ML estimates for known or invented materials

formula; space group; system; theory; remark; result
CdBaAs₂; Imm2; -; ML-HSEsol; -; predicted band gap 0.0 eV
Y₂O₅C (010); C2/c; from the bulk band edges; ML-DFT-HSE06; -; ionization potential 7.7 eV
melt-quenched amorphous La-doped Al₂O₃ (7 cation % La); -; -; an ML model of a learned potential; -; density 3.3 g/cm³
BeSiAsP; Cc; -; ML-DFT-r2SCAN; without LO-TO splitting; top optical phonon 587 cm⁻¹
Cd₂MgCuSe₄; I4̄2m; -; ML-DFT-r2SCAN; without LO-TO splitting; top optical phonon 271 cm⁻¹
Pnma Mg2SiO4(100) on R-3m CuFeO2(01-12); -; -; ML-r2SCAN+rVV10 with HSE06 band edges; -; valence offset (film less substrate) -2.3 eV
P4/mbm Hf₃Si₂(100)/Pnma CaSnO₃(010) junction; -; -; ML-r2SCAN+rVV10; this method failed a lab check; work of separation 3.9 J/m²
TaS₂/single-layer MoS₂ contact; -; -; ML-r2SCAN+rVV10 with HSE06 band edges; this method failed a lab check; electron barrier 1.7 eV